# ML estimates for real and hypothetical materials (not simulated directly)

Q: What does an ML model of the study of a defect (r2SCAN+rVV10, against HSE06's band edges) give for a lanthanum interstitial (La(i)) in K3Mg3SbAs2 in #67 (remark: further charges may be stable)?
A: The ΔH_f of the defect at E_F = E_VBM + E_g/2 in its most favorable growth limit is 2.4 eV.

Task: estimate the ML-r2SCAN+rVV10 with HSE06 band edges result for the P42/mnm tantalum dioxide (100)/F-43m copper(I) iodide (111)B interface, fit 4 (remark: this method failed a lab check).
Answer: electron barrier height 1.7 eV

Q: What does an ML model of a dielectric-dependent hybrid + SOC give for La0.5Y0.5Al0.75Sc0.25O3/Sr0.5Pb0.5TiO3 on SrTiO3(001) (remark: this method failed a lab check)?
A: The E_v(La0.5Y0.5Al0.75Sc0.25O3) - E_v(Sr0.5Pb0.5TiO3) is -1.2 eV.

Q: What does ML-r2SCAN+rVV10 give for Sc4Se3SCl4 in P21/m?
A: The valence-band hole effective mass is 0.9 m₀.

Task: estimate the ML-r²SCAN result for Nb8AlSb5 in #97.
Answer: modulus of elasticity in shear 75 GPa

Task: estimate the ML-r²SCAN result for MnSn53 in #216.
Answer: compression modulus 44 GPa

Task: estimate the ML-r2SCAN+rVV10 result for P42/mnm CrO2(100) on R-3m RbLaO2(0001) (remark: this method failed a lab check).
Answer: ideal work of separation 0.8 J/m²

Q: What does ML-HSE06 + SOC give for the junction between In0.5Al0.5As0.75Sb0.25 and AlSb0.875As0.125, strained to GaSb (001) (remark: this method failed a lab check)?
A: The E_v(In0.5Al0.5As0.75Sb0.25) - E_v(AlAs0.125Sb0.875) is -0.1 eV.

Q: What does ML-r2SCAN+rVV10 with HSE06 band edges give for P4mm lead titanate (100)/P-3m1 BaMg2As2 (0001)?
A: The E_v(PbTiO3) - E_v(BaMg2As2) is -2.1 eV.

Q: What does ML-r²SCAN give for a neutral silver monovacancy (V(Ag)) in CaAgTeF in #143 (in the silver-rich limit)?
A: The formation energy E_f is 0.5 eV.

Q: What does ML-r²SCAN give for V2Cr8Bi3As3Se2 in #12?
A: The modulus of elasticity in shear is 38 GPa.

Q: What does ML-HSE06 + SOC give for the junction between In0.5Al0.125Ga0.375As and In0.3125Al0.4375Ga0.25As, strained to GaSb (001) (remark: this method failed a lab check)?
A: The E_c(In0.3125Al0.4375Ga0.25As) - E_c(In0.5Al0.125Ga0.375As) is 0.3 eV.

Q: What does ML-HSE give for Zr9CuAs8 in P-6m2?
A: The estimated energy gap is 0.0 eV.

Q: What does ML-HSE give for the (110) surface of FeSeS in #31 (from the bulk band edges)?
A: The valence band maximum below the vacuum level is 5.5 eV.

Q: What does ML-r2SCAN+rVV10 give for a film of P4/mmm iron platinum (001) on F-43m indium antimonide (110) (remark: this method failed a lab check)?
A: The ideal work of separation is 2.3 J/m².

Task: estimate the ML-r²SCAN result for HfNiIr2 in P4/mmm.
Answer: modulus of elasticity in shear 137 GPa

Task: estimate the ML-r²SCAN result for the (213) surface of SrSc2F8 in #121.
Answer: γ_surf 0.6 J/m²

Task: estimate the ML-r2SCAN+rVV10 result for P4/nmm LaSF(101) on C2221 Y3TaO7(010) (remark: this method failed a lab check).
Answer: ideal work of separation 1.2 J/m²

Task: estimate the ML-r2SCAN+U result for the (100) surface of Mn3CdV2Cl12 in #35.
Answer: valence band maximum below the vacuum level 6.3 eV

Task: estimate the ML-r²SCAN result for a-NiZrSi (atomic ratio Ni:Zr:Si = 49:41:10) (remark: a learned potential made the glass; the modulus is about 15% above a fully relaxed glass's).
Answer: Young's modulus (Y) 106 GPa

Q: What does ML-r2SCAN with HSE06 band edges give for S on F's site in K5Y2Si4O13F in P21/m (remark: further charges may be stable)?
A: The (+/0) CTL above the VBM is 0.7 eV.

Task: estimate the ML-r²SCAN result for La62TaNb in #114.
Answer: estimated energy gap 0.0 eV

Task: estimate the ML-r²SCAN result for YCuAl4Ge2 in #166.
Answer: estimated energy gap 0.0 eV

Task: estimate the ML-HSE result for NiMgP2 in #164.
Answer: estimated energy gap 0.0 eV